Surrogate-model predictions

formula; symmetry; case; method; remark; result
crystalline InGaZnO4, with Ga and Zn ordered in rows; -; O on In's site next to a vacancy of Ga; ML-estimated HSE06; shallow levels aren't counted; -2/-3 ionization level above the VBM 2.85 eV
quartz (SiO2); P3221; Sn_Si substitutional defect as a nearest neighbour of the Sr_Si substitutional defect; ML-estimated HSE06; shallow levels aren't counted; ε(-1/-2) above the valence band maximum 3.48 eV
monoclinic ZrO2; P21/c; P on the O site next to Sr substituting for Zr; estimated HSE06; shallow levels aren't counted; thermodynamic +1/0 level above the valence band 2.91 eV
silicon (Si); -; Cu on a lattice site complexed with a vanadium interstitial; ML-HSE06 hybrid DFT; shallow levels aren't counted; transition level above valence band (+1/0) 0.14 eV
zinc-blende GaAs; F-43m; vacancy of Ga next to interstitial F; estimated HSE06; shallow levels aren't counted; position of the +1/0 level above the VBM 0.02 eV
HfZrO4; Pc; substitutional nitrogen on the oxygen sublattice next to a nitrogen atom at an interstitial site, an ordered alloy; estimated HSE06; shallow levels aren't counted; transition level above valence band (+4/+3) 1.51 eV
beta-Ga2O3; C2/m; Ca on Ga's site next to Sn on Ga's site; ML-HSE06; shallow levels aren't counted; ε(+1/0) − E_V 0.48 eV
α-Al2O3; R-3c; P on O's site next to interstitial Be; ML-estimated HSE06; shallow levels aren't counted; transition level above valence band (+7/+5) 0.23 eV